Surrogate-model predictions

Calculations on AlInN2(110) [wurtzite (10-10)] on a barium oxide (100) substrate with estimated r2SCAN+rVV10 yield a work of interfacial separation of 1.36 J/m^2. Calculations on body-centered cubic tungsten(110) on a Ge2ON2(110) substrate with estimated r2SCAN+rVV10 (remark: this method failed a lab check: work of separation) yield a work of interfacial separation of 2.67 J/m^2. Calculations on Cu3Al(001) on a copper zinc germanium sulfide (001) substrate with estimated r2SCAN+rVV10 (remark: this method failed a lab check: work of separation) yield a work of interfacial separation of 1.12 J/m^2. Calculations on iridium(100) on a SrHg(110) substrate with estimated r2SCAN+rVV10 yield a work of interfacial separation of 3.27 J/m^2. With estimated r2SCAN+rVV10, we obtain for tantalum nitride (10−11) (ε-TaN type) with a rhodium(001) overlayer (remark: this method has passed no lab check, and failed one on pairs that react) a work of separation (WoS) of 4.21 J/m^2. With estimated r2SCAN+rVV10, we obtain for AgIn5Se8(001) on a cubic germanium telluride (100) substrate a work of interfacial separation of 0.43 J/m^2. With estimated r2SCAN+rVV10, we obtain for boron arsenide (110) on a cadmium telluride (110) substrate a work of interfacial separation of 0.57 J/m^2. With estimated r2SCAN+rVV10, we obtain for palladium diarsenide (100) on a FeAl3Si2(001) substrate a work of interfacial separation of 2.41 J/m^2. With estimated r2SCAN+rVV10, we obtain for magnesium bromide (0001) on a BaMg2P2(0001) substrate a work of interfacial separation of 0.26 J/m^2. Calculations on ErMg(110) on a tantalum(V) nitride (001) substrate with estimated r2SCAN+rVV10 (remark: this method failed a lab check: work of separation) yield a work of interfacial separation of 3.28 J/m^2. Calculations on K(110) on Li3PO4(110) (lithiophosphate structure) with estimated r2SCAN+rVV10 (remark: this method failed a lab check: a work of adhesion's change between two substrates) yield a work of separation (WoS) of 0.39 J/m^2. Calculations on titanium monoboride (210) on a Rb2CaH4(001) substrate with estimated r2SCAN+rVV10 (remark: this method failed a lab check: work of separation) yield a work of interfacial separation of 0.9 J/m^2. Calculations on Pm-3m AuZn(100) on C2/m CuAl(001) with estimated r2SCAN+rVV10 yield a work of interfacial separation of 2.77 J/m^2. With estimated r2SCAN+rVV10, we obtain for LaMg(110) on an yttrium scandate (100) substrate (remark: this method failed a lab check: work of separation) a work of interfacial separation of 1.85 J/m^2. Calculations on AuSn(10-11) on a Rb2HgO2(101) substrate with estimated r2SCAN+rVV10 (remark: this method failed a lab check: work of separation) yield a work of interfacial separation of 0.58 J/m^2. With estimated r2SCAN+rVV10, we obtain for P63/mmc Mo2GaC(0001) on Fm-3m Ag(111) a work of interfacial separation of 3.22 J/m^2. With estimated r2SCAN+rVV10, we obtain for tantalum nitride (10-11) (P-62m) on an aluminum diboride (0001) substrate a work of interfacial separation of 2.94 J/m^2. With estimated r2SCAN+rVV10, we obtain for PtSn(10-10) on a RbSmSe2(0001) substrate (remark: this method failed a lab check: work of separation) a work of interfacial separation of 0.38 J/m^2. Calculations on Pm-3m ScRh3(100) on Fm-3m Ir(110) with estimated r2SCAN+rVV10 yield a work of interfacial separation of 5 J/m^2. With estimated r2SCAN+rVV10, we obtain for Im-3m V(110) on Fd-3m MgIn2S4(100) (remark: this method failed a lab check: work of separation) a work of interfacial separation of 2.52 J/m^2. With estimated r2SCAN+rVV10, we obtain for HoHg(100) on a neodymium metaborate (10-1) substrate (remark: this method failed a lab check: work of separation) a work of interfacial separation of 1.79 J/m^2. Calculations on iridium oxide (101) on a CaTi2O4(021) substrate with estimated r2SCAN+rVV10 yield a work of interfacial separation of 4.29 J/m^2. Calculations on PdCu3(110) on a bismuth dioxide (100) substrate with estimated r2SCAN+rVV10 (remark: this method failed a lab check: work of separation) yield a work of interfacial separation of 1.7 J/m^2. Calculations on Pm-3n Mo3Si(100) on Fm-3m ScSe(100) with estimated r2SCAN+rVV10 yield a work of interfacial separation of 2 J/m^2. Calculations on zinc oxide (11-20) on a t-ZrO2(100) substrate with estimated r2SCAN+rVV10 yield a work of interfacial separation of 1.31 J/m^2. Calculations on Ta-terminated tantalum nitride (0001) (ε-TaN type) with a zirconium(0001) overlayer with estimated r2SCAN+rVV10 (remark: this method has passed no lab check, and failed one on pairs that react) yield a work of separation (WoS) of 4.74 J/m^2. Calculations on Co2FeAl(111) on a Co2FeGa(111) substrate with estimated r2SCAN+rVV10 yield a work of interfacial separation of 6.37 J/m^2. With estimated r2SCAN+rVV10, we obtain for scandium arsenide (100) on a zirconium tritelluride (10-1) substrate a work of interfacial separation of 0.67 J/m^2. With estimated r2SCAN+rVV10, we obtain for Co2MnSi(110) on an indium(101) substrate a work of interfacial separation of 2.18 J/m^2. Calculations on monazite-structured lanthanum phosphate (001) with a molybdenum(110) overlayer with estimated r2SCAN+rVV10 (remark: this method failed a lab check: a work of adhesion's change between two substrates) yield a work of separation (WoS) of 1.1 J/m^2. With estimated r2SCAN+rVV10, we obtain for hafnium oxide (210) (polar orthorhombic hafnia type) with a gallium(010) overlayer (remark: this method failed a lab check: a work of adhesion's change between two substrates) a work of separation (WoS) of 0.93 J/m^2. Calculations on NbAu2(11-20) on a thorium monophosphide (100) substrate with estimated r2SCAN+rVV10 yield a work of interfacial separation of 2.57 J/m^2.